crystal  method  remark  result
CdZnTe2(100) [zincblende (110)] on top of YF3(010)  ML-r2SCAN+rVV10 with HSE06 band edges  -  valence band step from YF3 to CdZnTe2 5.52 eV
P63/mmc MoTe2(0001) on R-3m RbSmSe2(10-14)  ML-r2SCAN+rVV10 with HSE06 band edges  4f levels left out  valence band step from RbSmSe2 to MoTe2 -0.01 eV
CuCrO2(1-102) on top of GaAs(111)A, fit 2  ML-r2SCAN+rVV10 with HSE06 band edges  -  valence band step from GaAs to CuCrO2 -1.36 eV
SrTa2O6(101) on top of K2HgO2(001)  ML-r2SCAN+rVV10 with HSE06 band edges  -  valence band step from K2HgO2 to SrTa2O6 -0.12 eV
NaCl(100) on top of rhombohedral Al2O3(0001)  ML-r2SCAN+rVV10 with HSE06 band edges  -  valence band step from Al2O3 to NaCl -0.28 eV
CdAs2(110) on top of Si3Ge(112) [diamond structure (110)]  ML-r2SCAN+rVV10 with HSE06 band edges  -  valence band step from Si3Ge to CdAs2 -0.44 eV
CaTe(100) on top of CuBSe2(101)  ML-r2SCAN+rVV10 with HSE06 band edges  -  valence band step from CuBSe2 to CaTe -0.32 eV
MgBr2(0001) on top of KMgF3(110)  ML-r2SCAN+rVV10 with HSE06 band edges  -  valence band step from KMgF3 to MgBr2 2.47 eV